A fitted model's guesses for possibly hypothetical materials (not simulated directly).

With ML-HSE06 hybrid DFT, we obtain for K2TlNd3Te6 (C2/m) (remark: 4f levels left out) an estimated bandgap energy of 1.6 eV. With ML-RPBE, we obtain for the (20-1) surface of Ta8InC4 (C2/m) an OH adsorption energy (RPBE) of -1.6 eV. With ML-r2SCAN meta-GGA, we obtain for RuAgSrGe2 (I-4m2) a bulk elastic modulus of 81 GPa. With ML-r2SCAN meta-GGA, we obtain for Rb3EuPb2O7 (P63/mmc) an effective mass of electrons of 0.6 m_0. With ML-HSE06+SOC, we obtain for the Ga0.5625In0.4375As/AlP0.1875As0.8125 heterojunction, strained to GaAs (001) (remark: this method failed a lab check) a conduction band offset E_c(AlAs0.8125P0.1875) − E_c(In0.4375Ga0.5625As) of 0.4 eV. With an ML model of a dielectric-dependent hybrid+SOC, we obtain for the KNbO3/K0.5Ag0.5Ta0.25Nb0.75O3 heterojunction, strained to PbSnO3 (001) (remark: this method failed a lab check) a valence band offset E_v(KNbO3) − E_v(K0.5Ag0.5Ta0.25Nb0.75O3) of -0.1 eV. With ML-HSE06 hybrid DFT, we obtain for Cu2Be4Zr3SrBa2S12 (Fdd2) a high-frequency dielectric constant of 6.7. Calculations on carbon interstitial migration in C16H12N2O3 (Cmcm) (ion charge: 2, path: the easiest) with ML-r²SCAN+rVV10 on a learned potential's paths yield a migration barrier of 0.9 eV. Calculations on PbRb2Cl6 (Fm-3m) with ML-r²SCAN and r²SCAN+rVV10 yield a static dielectric constant κ of 7. Calculations on Sr2Ca10La13Ga (Pnnn) with ML-r2SCAN meta-GGA yield a shear modulus of elasticity of 12 GPa. With ML-r²SCAN+rVV10 with HSE06 band edges, we obtain for 1L-α-In2Se3 (tetrahedral In down)/TaS2 (remark: this method failed a lab check) an n-type Schottky barrier height of 1.4 eV. With an ML model of the study of adsorption in HSE06 (starting from r²SCAN's structures), we obtain for the (1 1 -2) facet of Cr5TaC4 (C2/m) a ΔE_ads(H2O) at the HSE06 level of -0.8 eV.